Throughout this document, values are a machine-learned model's estimates of what the named functional would produce, not calculations or measurements. Some random noise has been added.

Going by ML-r2SCAN, the interfacial work of separation (both surfaces relaxed, impurity retained by the one that binds it more strongly) for the Sb(0001)/LaOBr(001) junction incorporating 1.56 ML of Mg (remark: not checked against measurements) should be 0.02 J/m².
For a system consisting of a film of Rh(111) on YF3(010) with H at 0.75 monolayer coverage at the interface (remark: not checked against measurements), the ML-r2SCAN relaxed work of separation is 0.1 J/m².
ML-r²SCAN+rVV10 | the Mo(110)/Co-terminated CoSi(111) junction incorporating 1.1e15 Cr atoms per square centimetre (remark: this method has passed no lab check, and failed one on pairs that react) | relaxed film-substrate work of separation | about 4.9 J/m²
With exchange and correlation described by ML-r2SCAN, the relaxed separation work (lower of the values for leaving the impurity on the film or on the substrate) for Sn(100) on β-gallia-structured Ga2O3(100) with N impurities at 5.7e14 cm⁻² trapped beneath the film (remark: not checked against measurements) is 0.2 J/m².
The predicted relaxed separation energy per unit area for an interface holding O at a coverage of 0.90 ML between Ag(111) and SnO2(100) (remark: not checked against measurements), using ML-r2SCAN, is about 0.26 J/m².
What does ML-r²SCAN+rVV10 give for the interfacial work of separation (both surfaces relaxed, impurity retained by the one that binds it more strongly) of Sr(111) on W-terminated WC(0001) with a sheet density of 1.0e15 H atoms per cm² trapped beneath the film (remark: this method has passed no lab check, and failed one on pairs that react)? about 1.90 J/m².
ML-r²SCAN+rVV10 puts the interfacial work of separation (both surfaces relaxed, impurity retained by the one that binds it more strongly) for Sn(100) on PtSi(210) with 1.08 ML of N between them (remark: this method has passed no lab check, and failed one on pairs that react) at 1.4 J/m².
Note on the interface between Cu(111) and TiN(110) containing O at 3.2 atoms per nm² (remark: not checked against measurements): relaxed interfacial work of separation with ML-r2SCAN is 1.0 J/m².
We consider Ni2Si(100) coated with Ba(110), with 6.8 S atoms per square nanometre at the boundary (remark: not checked against measurements), for which the ML-r2SCAN work of separation is 1.3 J/m².
The ML-r2SCAN result for the relaxed adhesion energy (work per area to split the interface, minimized over which surface keeps the impurity) of the interface between Tl(0001) and B-terminated W2B(001) containing C at an areal density of 4.9 nm^-2 (remark: not checked against measurements) is 0.93 J/m².
As for W2B(101) coated with Sb(0001), with C at 0.83 monolayer coverage at the boundary (remark: not checked against measurements), the relaxed separation work (lower of the values for leaving the impurity on the film or on the substrate) with ML-r2SCAN comes out at 0.81 J/m².
